# A fitted model's guesses for possibly hypothetical materials

monoclinic Ta₆ZrTh₃O₂₃ [No. 4] was studied in ML-HSE06 hybrid DFT, where its electronic permittivity equals 4.49.
Within ML-r2SCAN+rVV10 with HSE06 band edges, I-42d ZnSiAs2(101) on P-4m2 InGaAs2(001) [zincblende (100)] is found to have a valence offset (film less substrate) of -0.32 eV.